- SrHg3F8 (Pm-3m): ML-r²SCAN estimated direct gap Eg,dir with spin-orbit coupling included 2.13 eV
- rhombohedral Sn2O3Br3 (R32, no. 155): ML-r²SCAN+rVV10 Young's modulus E 43.1 GPa
- monoclinic La3Au3Al (C2/m, no. 12): ML-r²SCAN solar absorptance of an opaque sample 38.0 %
- rhombohedral Si2AuSb4 (R-3m, no. 166): ML-r²SCAN elastic stiffness constant C12 44 GPa